Rough figures, taken from calculations and perturbed at random.

Within the approximate DFT-HSE06 approximation, the top of the highest hop in which the guest moves for Y migration by the vacancy mechanism in InP (F-43m, zinc-blende, on In's site, paired with a vacancy of In, charge -3) takes the value 0.67 eV.
Approximate r2SCAN with HSE06 band edges predicts the electron barrier for Ti₅Si₃ on a Si (001) substrate, with C segregated at the interface (remark: this method failed its lab check) to be about 0.4 eV.
For a lithium–nitrogen defect pair (LiGa–NO) in beta-Ga₂O₃, the transition level below conduction band (-2/-3) expected from approximate DFT-HSE06 is about 0.71 eV.
For reference, the approximate DFT-HSE06 partition energy (inside Si0.75Ge0.25 less inside Si) for O as an interstitial at the interface of Si0.75Ge0.25 on Si(001) (1.69×10¹⁴ per cm²) (remark: the alloy is an ordered stand-in; a nearly equal site gives another shift) is about 0.04 eV.
The value we adopt for the approximate DFT-r2SCAN migration barrier (in all three dimensions) of gold interstitial migration in anatase TiO₂ (charge state +1) is about 0.94 eV.
Note that the approximate DFT-r2SCAN segregation energy (from the interior of Ge) for magnesium replacing germanium or silicon at the interface between the Ge layer and the Si₀.₂₅Ge₀.₇₅(001) substrate (1.59×10¹⁴ cm⁻²) (remark: the alloy is an ordered stand-in) is 0.02 eV.
The approximate DFT-r2SCAN value of the partition energy (inside In0.5Ga0.5As less inside InP) for interstitial F at the In₀.₅Ga₀.₅As/InP(001) interface (1.43×10¹⁴ cm⁻²) is about -0.1 eV.
In this work, the transition level above valence band (-1/-2) for Ca on Sn's site in rutile SnO2 (P42/mnm) at the approximate DFT-HSE06 level is 1.61 eV.
In the case of a carbon–carbon defect pair (Cᵢ–Cᵢ) in diamond (C), the binding energy (positive if they attract) (between neutral defects) from approximate DFT-HSE06 is 7.3 eV.
Entry for an aluminum–vacancy defect pair (AlZr–VO) in monoclinic ZrO₂: approximate DFT-HSE06 binding energy (positive if they attract) (Al_Zr(-1) + v_O(+2) → Al_Zr–v_O(+1)) = about 1.4 eV.
Turning to phosphorus interstitial migration in rhombohedral LiTaO₃ (charge state +5) (remark: In r2SCAN a form with the displaced host atom further from the guest, or the host further rearranged, lies up to 1.1 eV below the lowest compact form; The lowest form's or the saddle's largest moves, in the smaller cell and then in HSE06, add up to over 0.8 Å, so HSE06's value is less sure), the approximate DFT-r2SCAN migration barrier (in all three dimensions) amounts to about 2.31 eV.
For Sb in place of P at the interface of In0.5Al0.5P on In0.5Ga0.5P(001) (1.55×10¹⁴ per cm²), approximate DFT-HSE06 gives the partition energy (inside In0.5Al0.5P less inside In0.5Ga0.5P) as about 0.2 eV.
Property: binding energy (positive if they attract) (between neutral defects); system: an aluminum–boron defect pair (AlSi–BSi) in sinoite (Si₂N₂O); approximate DFT-HSE06 value: 0.8 eV.
As for a silicon–hydrogen defect pair (Si_B–Hᵢ) in c-BAs, the binding energy (positive if they attract) (between neutral defects) with approximate DFT-HSE06 comes out at 2.10 eV.
In the approximate DFT-HSE06 description of N on C's site next to Sn on C's site in C (Fd-3m), the transition level below conduction band (0/-1) is about 1.8 eV.
Result for an oxygen–silicon defect pair (OP–SiIn) in ZB InP, approximate DFT-r2SCAN level, binding energy (positive if they attract) (O_P(+1) + Si_In(+1) → O_P–Si_In(+2)): -0.1 eV.
